Machine-learning estimates, not calculations

a cubic ThN(100)/hexagonal YCu5(0001) junction was studied in estimated r2SCAN+rVV10, where its W_sep equals 2.26 J/m². Within estimated r2SCAN+rVV10, Hf(0001) on top of TiN(110) (remark: this method has passed no lab check, and failed one on pairs that react) is found to have a W_sep of 4.07 J/m². Within estimated r2SCAN+rVV10, C2/m TaSb2(001) on I4/mmm KAgO(110) (remark: this method failed a lab check: work of separation) is found to have a W_sep of 2.53 J/m². Within estimated r2SCAN+rVV10, Mg(0001) on top of YB6(111) (remark: this method has passed no lab check, and failed one on pairs that react) is found to have a W_sep of 1.19 J/m².